Cs<sub>9</sub>F<sub>15</sub>GeSn<sub>2</sub> (space group Pmmn) | ML-r2SCAN | static dielectric constant 10.2
GeO<sub>6</sub>Sn<sub>2</sub> (space group P2<sub>1</sub>2<sub>1</sub>2) | ML-r²SCAN+rVV10 | directionally averaged lattice thermal conductivity κ<sub>l</sub> at 300 K for a monoisotopic composition (Peierls–Boltzmann equation, r2SCAN) 16.1 W/(m·K)
Ti3RhGe2 (space group Immm) | ML-r2SCAN | predicted bandgap 0.00 eV
NbAu<sub>2</sub>(10-10)/B<sub>4</sub>C(010) | ML-r²SCAN+rVV10 with HSE06 band edges (remark: this method failed a lab check) | electron barrier height 2.35 eV
InP0.625Sb0.375/Hg0.25Cd0.75S0.0625Te0.9375 on In0.75Al0.25Sb(110) | ML-HSE06+SOC (remark: this method failed a lab check) | valence band lineup (InP<sub>0.625</sub>Sb<sub>0.375</sub> measured from Hg<sub>0.25</sub>Cd<sub>0.75</sub>S<sub>0.0625</sub>Te<sub>0.9375</sub>) 0.27 eV
Ru(0001) on TiAl-ended Ti3AlC(001) (antiperovskite structure) | ML-r²SCAN+rVV10 (remark: this method failed a lab check) | interfacial work of separation 4.39 J/m²
Ni<sub>2</sub>O<sub>6</sub>PdZr (space group P-1) | ML-r²SCANh | static dielectric constant 15.5
Ir<sub>3</sub>Pt (space group P-6m2), Ir–Pt exchange defect, charge: 0 | ML-r2SCAN | site-exchange energy for two neighboring atoms -0.13 eV
Sr2Ga9 (space group P21/c), (010) surface | ML-r2SCAN | E<sub>ad</sub> of F using r²SCAN -2.02 eV
Hf (space group P63/mmc), dilute Rh solute | ML-r2SCAN | heat of solution with respect to the pure elemental solute -0.20 eV
glassy (Ta<sub>2</sub>O<sub>5</sub>)<sub>0.294</sub>(WO<sub>3</sub>)<sub>0.364</sub>(GeO<sub>2</sub>)<sub>0.238</sub>(B<sub>2</sub>O<sub>3</sub>)<sub>0.105</sub> | ML-r²SCAN with HSE06's shift (remark: a learned potential made the glass; this method failed a lab check) | predicted Tauc-plot optical bandgap 4.34 eV
Sc4CuPt2Ag (space group R-3m) | ML-r2SCAN | shear modulus μ 40.0 GPa
Be<sub>3</sub>GeMgN<sub>4</sub>(0001) surface (space group P3m1), from the bulk band edges | ML-r2SCAN | IP 4.10 eV
Pm-3m HfRu(100) on P2/c InNbO4(010) | ML-r²SCAN+rVV10 with HSE06 band edges (remark: this method failed a lab check) | electron barrier height 0.66 eV
S<sub>4</sub>Sb<sub>3</sub> (space group P2<sub>1</sub>/c) | ML-r²SCAN+rVV10 | electron effective mass m* 0.59 mₑ
BRu<sub>2</sub>YZn<sub>2</sub> (space group P4/mmm) | ML-r2SCAN | compression modulus 153 GPa